crystal; theory; remark; electron barrier [eV]
trigonal BaMg2Bi2 (0001) with a cubic NiSi2 (111) overlayer; ML-r2SCAN+rVV10 with HSE06 band edges; this method failed a lab check; 0.50
monoclinic BiVO4 (010) with a cubic Ir2P (100) overlayer; ML-r2SCAN+rVV10 with HSE06 band edges; this method failed a lab check; 0.64
tetragonal Zr3GeO8 (101) with an orthorhombic Co2Si (101) overlayer, lattice match 2; ML-r2SCAN+rVV10 with HSE06 band edges; this method failed a lab check; 2.02
SiO2 (101) (I-42d) with a cubic LuS (100) overlayer; ML-r2SCAN+rVV10 with HSE06 band edges; this method failed a lab check; 2.42
rhombohedral Sr3P2O8 (0001) with an orthorhombic NiGe (101) overlayer; ML-r2SCAN+rVV10 with HSE06 band edges; this method failed a lab check; 4.48
cubic Li2O (111) with an orthorhombic Ag3Sn (001) overlayer; ML-r2SCAN+rVV10 with HSE06 band edges; this method failed a lab check; 4.51
triclinic HfZrO4 (001) [baddeleyite (001)] with a rhombohedral PtCoO2 (0001) overlayer; ML-r2SCAN+rVV10 with HSE06 band edges; this method failed a lab check; 2.11
SiO2 (001) (P4_12_12) with a cubic NbIr3 (100) overlayer; ML-r2SCAN+rVV10 with HSE06 band edges; this method failed a lab check; 3.40